Compound; Space group; System; Theory; Result
orthorhombic CoCaSi4O10; Pnma; -; ML-DFT (r2SCAN); n-type DOS effective mass 1.46 mₑ
triclinic Ti3TeO8; P1; -; ML-DFT (r2SCAN); elastic modulus 69 GPa
monoclinic CdCa3Br2Cl6; C2/m; -; ML-DFT (r2SCAN); r2SCAN band gap without spin-orbit coupling 4.58 eV
monoclinic Au5Cd; C2/m; -; ML-DFT (r2SCAN); ε″ (interband, 1 eV) 11.1
Rb2CeScSe4; P2/m; -; ML-r²SCAN+rVV10 shifted to the HSE06 gap; refractive index n (λ → ∞) 2.16
Sr4As2N; I4/mmm; -; ML-r²SCAN+rVV10; mean interband ε″ (800–2500 nm) 5.9
monoclinic Sn3Ca2O8; C2/m; -; ML-DFT (r2SCAN); bulk modulus (K) 114 GPa
orthorhombic LaB2S5; Cmm2; at 300 K; ML-r²SCAN+rVV10; upper cut-off frequency enclosing 50% of the integrated spectral thermal conductivity κ(ω) 43.0 1/cm